Estimated by a model fitted to DFT

{"compound": "GaInO4Zn", "space_group": "P2/m", "system": "(Be_Zn + Hf_In) complex, atomically ordered alloy", "method": "ML-estimated HSE06 hybrid DFT", "binding energy (positive if they attract) (Be_Zn(0) + Hf_In(+1) → Be_Zn–Hf_In(+1)) [eV]": 0.1}
{"compound": "zinc-blende GaAs", "space_group": "F-43m", "system": "Al on Ga's site next to As on Ga's site", "method": "ML-estimated HSE06 hybrid DFT", "binding energy (positive if they attract) (Fermi level at mid-gap) [eV]": 0.03}
{"compound": "AlN", "system": "(Ga_N + Sb_Al) complex", "method": "surrogate HSE06 hybrid DFT", "binding energy (positive if they attract) (Ga_N(-1) + Sb_Al(+2) → Ga_N–Sb_Al(+1)) [eV]": 2.59}
{"compound": "bixbyite In2O3", "space_group": "Ia-3", "system": "(Fe_In + V_In) complex", "method": "estimated HSE06 hybrid DFT", "remark": "shallow levels aren't counted", "transition level below conduction band (+1/0) [eV]": 1.66}